This document contains no calculations or measurements, only machine-learned estimates of what each named method would give. Some random noise has been added.

ML-estimated HSE06 predicts the cluster binding energy (isolated neutral vacancy and dopants minus the neutral cluster) for the vacancy-centred P3V cluster in diamond-cubic Ge (Fd-3m) to be about 4.3 eV.
What does ML-estimated HSE06 give for the binding energy (positive if they attract) (between neutral defects) of Pd on Ge's site next to interstitial O in diamond-cubic Ge (Fd-3m)? about 0.6 eV.
At the ML-estimated HSE06 level, the binding energy Eb for neutral pair from neutral constituents (positive = bound) for the C–Co complex (Cᵢ–Coᵢ) in diamond-cubic Ge (Fd-3m, #227) is 1.8 eV.
Entry for a cluster of one Zn and three Ga substituted next to a vacancy in α-Ge: ML-estimated HSE06 full dissociation energy (cost of separating the cluster into a vacancy and individual dopants, all neutral) = 2.5 eV.
Checked the ML-estimated HSE06 Eb for neutral pair from neutral constituents (positive = bound) for the V_W-Naᵢ associate in tungstenite (WS₂) (#194) and got 1.5 eV.
The ML-estimated r2SCAN number for the work of separation after relaxation of RuAl(110) deposited over 10.6 zirconium atoms per square nanometre on Mg-terminated cubic perovskite-structured KMgF3(001) (remark: not checked against measurements) is 0.6 J/m^2.
For the binding energy Eb (energy released on pairing) for neutral defects of the Pt_i-W_i complex in Ge, ML-estimated HSE06 yields 1.1 eV.
What does ML-estimated HSE06 give for the E_bind for neutral defects (> 0 is attractive) of a Sc–Zn defect pair (Sc_Si–Zn_Si) in zinc blende Si₀.₅Ge₀.₅ (an ordered alloy)? about 0.56 eV.
As for a hafnium dopant on a calcium site adjacent to the nitrogen interstitial (Hf_Ca–N_i) in fluorite calcium difluoride, the complex binding energy (neutral pair from neutral constituents, isolated defects minus complex) with ML-estimated HSE06 comes out at 5.73 eV.
ML-estimated HSE06 predicts the binding energy of the complex (neutral pair from neutral constituents, isolated defects minus complex) for an O–Zr defect pair (O_{i}–Zr_{i}) in zinc-blende Si0.5Ge0.5 (F-43m, no. 216, alloy with ordered site occupancy) to be 0.7 eV.
Applied to a layer of Ir(111) on a substrate of V-terminated aluminium diboride-structured VB2(0001) with hydrogen impurities at 5.6e14 cm⁻² sandwiched between them (remark: this method has passed no lab check, and failed one on pairs that react), ML-estimated r²SCAN+rVV10 gives the relaxed separation work (lower of the values for leaving the impurity on the film or on the substrate) as 4.5 J/m^2.
For reference, the ML-estimated HSE06 binding energy (cost of moving the two defects far apart, all species neutral) for the first-neighbour pair formed by an empty Te lattice site and substitutional platinum on the Te site in single-layer MoTe2 is 0.9 eV.
